Surrogate-model predictions

Q: What does ML-predicted r2SCAN+rVV10 give for Ba(110) on TaSi2(0001) (C40 structure) (remark: this method has passed no lab check, and failed one on pairs that react)?
A: The work of separation is 2 J/m².

Q: What does ML-predicted r2SCAN+rVV10 give for I4/mmm TiH<sub>2</sub>(101) on top of Fm-3m PbS(111) (remark: this method failed a lab check: work of separation)?
A: The work of separation is 0.5 J/m².

Q: What does ML-predicted r2SCAN+rVV10 give for Rh(001) on TiO2(110) (brookite structure) (remark: this method failed a lab check: a work of adhesion's change between two substrates)?
A: The work of separation is 1.6 J/m².

Task: estimate the ML-predicted r2SCAN+rVV10 result for CuAu(101) on NaTaO3(010) (orthorhombic perovskite structure) (remark: this method failed a lab check: a work of adhesion's change between two substrates).
Answer: work of separation 0.6 J/m²

Q: What does ML-predicted r2SCAN+rVV10 give for Pnma BaBr<sub>2</sub>(101) on top of P6<sub>3</sub>mc GaN(10-10)?
A: The work of separation is 0.9 J/m².

Q: What does ML-predicted r2SCAN+rVV10 give for Cmcm VB(010) on P-3m1 BaMg2P2(10-11) (remark: this method failed a lab check: work of separation)?
A: The work of separation is 1.6 J/m².

Q: What does ML-predicted r2SCAN+rVV10 give for P6<sub>3</sub>/mmc PtSn(10-10) on top of Fm-3m Rb<sub>2</sub>Te(111) (remark: this method failed a lab check: work of separation)?
A: The work of separation is 0.6 J/m².

Q: What does ML-predicted r2SCAN+rVV10 give for I4/mmm TaNi<sub>2</sub>(110) on top of I4/mmm Sr<sub>2</sub>TiO<sub>4</sub>(001) (remark: this method failed a lab check: work of separation)?
A: The work of separation is 1.8 J/m².

Q: What does ML-predicted r2SCAN+rVV10 give for I-42d MgSiAs<sub>2</sub>(100) on top of Cmcm KCuO<sub>2</sub>(110)?
A: The work of separation is 1.8 J/m².

Q: What does ML-predicted r2SCAN+rVV10 give for Pm-3m LuMg(110) on top of Pm-3m YbHg(111)?
A: The work of separation is 2.1 J/m².

Task: estimate the ML-predicted r2SCAN+rVV10 result for P-6m2 WC(10-10) on top of Fddd TiGe<sub>2</sub>(111).
Answer: work of separation 2.6 J/m²

Q: What does ML-predicted r2SCAN+rVV10 give for P6/mmm VB<sub>2</sub>(10-12) on top of P4/mmm MnAl(001)?
A: The work of separation is 4.5 J/m².

Q: What does ML-predicted r2SCAN+rVV10 give for Fm-3m Pb(111) on top of Fm-3m Cu(100)?
A: The work of separation is 2 J/m².

Q: What does ML-predicted r2SCAN+rVV10 give for Fd-3m Si(111) on top of I4<sub>1</sub>/a CaWO<sub>4</sub>(112)?
A: The work of separation is 1.2 J/m².

Q: What does ML-predicted r2SCAN+rVV10 give for the Al(111)/Mo-terminated Mo<sub>3</sub>Si(001) interface (remark: this method has passed no lab check, and failed one on pairs that react)?
A: The work of separation is 3.4 J/m².

Task: estimate the ML-predicted r2SCAN+rVV10 result for Pm-3m PrHg(100) on I4/mcm Zr2Ni(211).
Answer: work of separation 2.8 J/m²

Q: What does ML-predicted r2SCAN+rVV10 give for P4/nmm CuMnAs(100) on top of P2<sub>1</sub>3 CoSi(100)?
A: The work of separation is 2.6 J/m².

Q: What does ML-predicted r2SCAN+rVV10 give for the Mg(0001)/BeAl<sub>2</sub>O<sub>4</sub>(101) interface (remark: this method failed a lab check: a work of adhesion's change between two substrates)?
A: The work of separation is 1.3 J/m².

Task: estimate the ML-predicted r2SCAN+rVV10 result for Fm-3m BaS(100) on top of Pnma TcP<sub>3</sub>(100).
Answer: work of separation 0.5 J/m²

Task: estimate the ML-predicted r2SCAN+rVV10 result for Pm-3m TmTl(111) on P4/mmm CuAu(101).
Answer: work of separation 2.4 J/m²

Task: estimate the ML-predicted r2SCAN+rVV10 result for R-3m BaTiF<sub>6</sub>(10-10) on top of Fm-3m MgS(100).
Answer: work of separation 0.5 J/m²

Q: What does ML-predicted r2SCAN+rVV10 give for P6<sub>3</sub>/mmc Lu(10-10) on top of Immm Na<sub>2</sub>PtO<sub>2</sub>(011) (remark: this method failed a lab check: work of separation)?
A: The work of separation is 1.4 J/m².

Q: What does ML-predicted r2SCAN+rVV10 give for P6<sub>3</sub>/mmc PtSn(10-11) on top of Fm-3m Ca(110)?
A: The work of separation is 3 J/m².

Task: estimate the ML-predicted r2SCAN+rVV10 result for Fm-3m Fe<sub>3</sub>Al(100) on top of P6<sub>3</sub>/mmc C(0001).
Answer: work of separation 1.2 J/m²

Q: What does ML-predicted r2SCAN+rVV10 give for Fddd RuAl<sub>2</sub>(001) on top of Fm-3m Mg<sub>2</sub>Sn(111)?
A: The work of separation is 1.7 J/m².

Task: estimate the ML-predicted r2SCAN+rVV10 result for F-43m CdTe(111)A on top of F-43m InSb(111)A.
Answer: work of separation 0.7 J/m²

Task: estimate the ML-predicted r2SCAN+rVV10 result for Fm-3m Fe<sub>3</sub>Si(110) on top of Fm-3m Na<sub>2</sub>Se(111) (remark: this method failed a lab check: work of separation).
Answer: work of separation 0.6 J/m²

Q: What does ML-predicted r2SCAN+rVV10 give for Fm-3m Co<sub>2</sub>MnSi(111) on top of Cmcm TiSi<sub>2</sub>(010)?
A: The work of separation is 4.5 J/m².

Q: What does ML-predicted r2SCAN+rVV10 give for P4<sub>2</sub>/mnm Ti<sub>2</sub>N(111) on top of R-3c Ni<sub>3</sub>C(10-14)?
A: The work of separation is 4.5 J/m².

Q: What does ML-predicted r2SCAN+rVV10 give for Pnma LaScO3(001) on Fm-3m Rb2Se(110)?
A: The work of separation is 0.7 J/m².

Q: What does ML-predicted r2SCAN+rVV10 give for Im-3m Mo(110) on top of R-3m HgIn(10-14)?
A: The work of separation is 2.6 J/m².

Task: estimate the ML-predicted r2SCAN+rVV10 result for Fm-3m Co(110) on top of F-43m InP(100) (remark: this method failed a lab check: work of separation).
Answer: work of separation 2.7 J/m²